| compound | method | remark | material density [g/cm³] |
|---|---|---|---|
| amorphous La₀.₅₄Ti₀.₃₂Al₀.₁B₀.₀₄O₁.₆₆ | ML-r2SCAN+rVV10 | a learned potential made the glass | 5.29 |
| amorphous Zr₀.₇₂Ta₀.₂₁Bi₀.₀₇O₂.₀₇ | ML-r2SCAN+rVV10 | a learned potential made the glass | 6.39 |
| amorphous W₀.₅₇Pb₀.₄₃O₂.₁₄ | ML-r2SCAN+rVV10 | a learned potential made the glass | 7.26 |
| amorphous Ni₀.₆₂Y₀.₃₃Ta₀.₀₅ | ML-r²SCAN | a learned potential made the glass | 7.36 |
| amorphous Si63B23Al14 oxynitride with 41% N | ML-r2SCAN+rVV10 | a learned potential made the glass | 2.54 |
| amorphous Al₀.₈₂Mg₀.₁₅Ge₀.₀₃O₁.₄₄ | ML-r2SCAN+rVV10 | a learned potential made the glass | 3.19 |
| amorphous Te₀.₅₅Se₀.₁₇P₀.₁₅S₀.₁₃ | ML-r2SCAN+rVV10 | a learned potential made the glass | 4.75 |
| amorphous Nb₀.₇₁Zr₀.₂Te₀.₀₉O₂.₃₅ | ML-r2SCAN+rVV10 | a learned potential made the glass | 4.63 |
| amorphous Ti₀.₅₈Ta₀.₁₉Hf₀.₁₇Si₀.₀₆O₂.₁ | ML-r2SCAN+rVV10 | a learned potential made the glass | 5.67 |
| amorphous Ti₀.₄₉Al₀.₃₂Pt₀.₁₉ | ML-r²SCAN | a learned potential made the glass | 6.92 |
| amorphous Al₀.₆₂Ta₀.₂₆Hf₀.₁₂O₁.₈₂ | ML-r2SCAN+rVV10 | a learned potential made the glass | 5.73 |
| amorphous Hf₀.₆₇Pb₀.₂₅Te₀.₀₈O₁.₇₅ | ML-r2SCAN+rVV10 | a learned potential made the glass | 8.67 |
| amorphous Ta₀.₅₆Ba₀.₄₄O₁.₈₄ | ML-r2SCAN+rVV10 | a learned potential made the glass | 6.70 |
| amorphous Ti₀.₅₇Co₀.₃₂Ta₀.₁₁ | ML-r²SCAN | a learned potential made the glass | 7.37 |
| amorphous Si₀.₅₃K₀.₂₆Na₀.₁₄Ta₀.₀₇O₁.₄₃ | ML-r2SCAN+rVV10 | a learned potential made the glass | 2.71 |
| amorphous boron silicon oxynitride (B₀.₅₈Si₀.₄₂O₀.₈₂N₀.₅₉₄) | ML-r2SCAN+rVV10 | a learned potential made the glass | 2.19 |
| amorphous Zn₀.₆₂Zr₀.₂₁Ta₀.₁₇O₁.₄₇ | ML-r2SCAN+rVV10 | a learned potential made the glass | 6.25 |
| amorphous Te₀.₄₅Ta₀.₂₉La₀.₂₆O₂.₀₂ | ML-r2SCAN+rVV10 | a learned potential made the glass | 6.31 |
| amorphous Mo₀.₆₂In₀.₃₈ | ML-r²SCAN | a learned potential made the glass | 9.17 |
| amorphous aluminum silicon oxynitride (Al₀.₅₇Si₀.₄₃O₁.₅₉N₀.₀₈₄) | ML-r2SCAN+rVV10 | a learned potential made the glass | 2.76 |
| amorphous Sn47As34In19 oxide | ML-r2SCAN+rVV10 | a learned potential made the glass | 5.84 |
| amorphous Fe91B9 | ML-r²SCAN | a learned potential made the glass | 7.51 |
| amorphous P₀.₅₁Ga₀.₂₄Zn₀.₁₈Al₀.₀₇O₁.₉₂ | ML-r2SCAN+rVV10 | a learned potential made the glass | 3.29 |
| amorphous Y₀.₅₉Cu₀.₄₁ | ML-r²SCAN | a learned potential made the glass | 5.50 |
| amorphous Al41Sr23Lu19Hf17 oxynitride with 83% N | ML-r2SCAN+rVV10 | a learned potential made the glass | 6.04 |
| amorphous Co₀.₆₄B₀.₂₈Zr₀.₀₈ | ML-r²SCAN | a learned potential made the glass | 7.91 |
| amorphous S₀.₅₄Hf₀.₂₇Ge₀.₁₃Te₀.₀₆ | ML-r2SCAN+rVV10 | a learned potential made the glass | 6.43 |
| amorphous Zn75W14Cr11 oxide | ML-r2SCAN+rVV10 | a learned potential made the glass | 5.83 |
| amorphous silicon boron tantalum oxynitride (Si₀.₅₉B₀.₂₁Ta₀.₂O₀.₉₉₇N₀.₆₆₅) | ML-r2SCAN+rVV10 | a learned potential made the glass | 4.00 |
| amorphous Si₀.₅₁Ge₀.₄₉Ox | ML-r2SCAN+rVV10 | a learned potential made the glass | 2.91 |
| amorphous Sn17Se83 | ML-r2SCAN+rVV10 | a learned potential made the glass | 4.56 |
| amorphous Si₀.₅₂Y₀.₂₅Zn₀.₂₃O₁.₆₅ | ML-r2SCAN+rVV10 | a learned potential made the glass | 3.73 |